Machine-learning estimates, not calculations

| crystal | method | remark | work of separation [J/m2] |
|---|---|---|---|
| Cu2SiS3(010) on a CaO(100) substrate | surrogate r2SCAN+rVV10 | - | 0.85 |
| Pnma CuSbS2(100) on Immm K2PtS2(001) | surrogate r2SCAN+rVV10 | - | 0.48 |
| BaNbO3(100) on a TaMoN(001) substrate | surrogate r2SCAN+rVV10 | - | 1.52 |
| CuAl2(211) on a ThRh3(111) substrate | surrogate r2SCAN+rVV10 | - | 3.84 |
| CaZrO3(100) on a Bi2Al4O9(010) substrate | surrogate r2SCAN+rVV10 | - | 0.65 |
| NbB(010) on a Sc3InN(111) substrate | surrogate r2SCAN+rVV10 | - | 3.45 |
| Hf2Te(100) on a CsAu(110) substrate | surrogate r2SCAN+rVV10 | this method failed a lab check: work of separation | 1 |
| CsAgO(101) on a CaPtF6(01-12) substrate | surrogate r2SCAN+rVV10 | - | 0.67 |
| TaTe2(20-1) on a GeSb2Te4(0001) substrate | surrogate r2SCAN+rVV10 | this method failed a lab check: work of separation | 0.29 |
| CaCd2As2(0001) on a cubic GeTe(111) substrate | surrogate r2SCAN+rVV10 | - | 0.65 |
| TiAl(101) on a ScNbO4(110) substrate | surrogate r2SCAN+rVV10 | this method failed a lab check: work of separation | 1.6 |
| Zr3Te(101) on a LiF(100) substrate | surrogate r2SCAN+rVV10 | this method failed a lab check: work of separation | 0.43 |
| La(001)/MnP-structured PdSi(111) interface | surrogate r2SCAN+rVV10 | this method has passed no lab check, and failed one on pairs that react | 2.9 |
| MgPSe3(0001) on a Ca3GeO(110) substrate | surrogate r2SCAN+rVV10 | - | 1.27 |
| CaZnF4(101) on a PbTi3O7(001) substrate | surrogate r2SCAN+rVV10 | - | 0.88 |
| Im-3m Nb(110) on Fd-3m LuIr2(100) | surrogate r2SCAN+rVV10 | - | 4.46 |
| PbSe(100) on an AlO2H(100) substrate | surrogate r2SCAN+rVV10 | - | 0.41 |
| P42/mnm TaO2(110) on P4132 Ta3Al2C(100) | surrogate r2SCAN+rVV10 | - | 2.72 |
| P4/mmm FeNi(001) on R-3c AlF3(01-12) | surrogate r2SCAN+rVV10 | this method failed a lab check: work of separation | 0.7 |
| Mg2GeO4(111) on an Al4C3(0001) substrate | surrogate r2SCAN+rVV10 | - | 1.75 |
| ZnP2(001) on an Ar(100) substrate | surrogate r2SCAN+rVV10 | - | 0.14 |
| PdCoO2(0001) on a Sb2Te(0001) substrate | surrogate r2SCAN+rVV10 | - | 2.63 |
| Ba3P4(010) on a GeSe(100) substrate | surrogate r2SCAN+rVV10 | - | 0.57 |
| HfH2(101) on a Sm(0001) substrate | surrogate r2SCAN+rVV10 | - | 2.12 |